ML-r2SCAN with HSE06's shift gives melt-quenched amorphous HfSrOxNy (Hf:Sr = 92:8, O:N = 34:66) (remark: a learned potential made the glass; this method failed a lab check) a predicted Tauc gap of 2.97 eV.
ML-r2SCAN predicts that TiNi on amorphous ZrO2 (remark: a learned potential made the glass; this method failed a lab check) has an effective work function of 3.83 eV.
ML-r2SCAN predicts that the (01-12) Zr4Al2InRu4Au2 surface (P3m1, No. 156) has a work function of 4.10 eV.
ML-r2SCAN gives the (110) half-Heusler ScPtBi surface a work function of 3.86 eV.
ML-BEEF-vdW, on RPBE's structures predicts that the (10-11) surface of La2MnCu3 (R-3m) has an adsorption energy of CO by BEEF-vdW of -1.70 eV.
ML-r2SCAN+rVV10 gives C7H5RuN6S (P2_1/c, No. 14) a hole mass of 9.8 m_e.
ML-r2SCAN with HSE06's shift predicts that melt-quenched amorphous Te0.6Ge0.22Al0.18O1.91 (remark: a learned potential made the glass; this method failed a lab check) has a predicted Tauc gap of 3.84 eV.
ML-r2SCAN+rVV10 gives Si8H11FO2Se (P-1, No. 2) an electron effective mass of 1.81 electron masses.
ML-r2SCAN+rVV10 gives AuIn2(111)/single-layer ZrNCl a unrelaxed work of separation of 0.29 J/m².
ML-r2SCAN+rVV10 predicts that the Ti-terminated 211 MAX-structured Ti2AlN(0001)–V(110) interface (remark: this method failed a lab check) has a work of separation of 5.01 J/m².
ML-r2SCAN predicts that SrPt2As2 (P-3m1, No. 164) has a predicted band gap of 0.00 eV.
ML-HSE06 predicts that N14H20IrSi2 (P2_1, No. 4) has a predicted band gap of 2.24 eV.